Source of all values: a machine-learned model estimating the named method's output, not calculations or measurements. Some random noise has been added.

Method: ML-predicted r2SCAN; property: segregation energy (dopant energy at the best interface site minus that inside the semiconductor); structure: the amorphous Dy0.6Hf0.4O1.7/SiGe3(001) interface with the B-on-Si substitution (remark: an idealized interface; a learned potential made the glass); value: about -0.1 eV.
With ML-predicted r2SCAN, the interface segregation energy for Sb occupying one Ge site at the interface between amorphous AlLaO3 and Ge(001) (remark: an idealized interface; a learned potential made the glass) is 0.2 eV.
Property: segregation energy (negative when the best interface site is more stable than a site inside the semiconductor); system: Al on the Si sublattice where Hf3Si2 (U3Si2 type) meets Si(111) (remark: an idealized interface); ML-predicted r2SCAN value: about -1.2 eV.
For substitutional Mg at the interface of Si(001) with an overlayer of NbPtSi (remark: an idealized interface), ML-predicted r2SCAN gives the energy of segregation (dopant at the optimal interface site minus dopant in the semiconductor) as -3.1 eV.
Applied to interstitial S at the interface between ReSi and Si(111) (remark: an idealized interface), ML-predicted r2SCAN gives the segregation energy (best interface site versus semiconductor bulk, negative values favour pile-up) as -1.56 eV.
The ML-predicted r2SCAN number for the dopant segregation energy (positive if the dopant prefers the semiconductor interior to every interface site) of C on the Ge sublattice at the junction of Re (hcp) and Ge(001) (remark: an idealized interface) is about -1.7 eV.
Here the segregation energy per dopant atom for Mg on the Si sublattice at the buried interface of ScGa2-covered Si(001) (remark: an idealized interface) is given by ML-predicted r2SCAN as -2.6 eV.
In the ML-predicted r2SCAN description of one Ga atom in place of a host Si atom at the junction of Rh2Si and Si(111) (remark: an idealized interface), the segregation energy per dopant atom is -0.8 eV.
The predicted interface segregation energy for one N atom in place of a host Ge atom at the interface of Ge(110) with an overlayer of Ru2Si (remark: an idealized interface), using ML-predicted r2SCAN, is -1.6 eV.
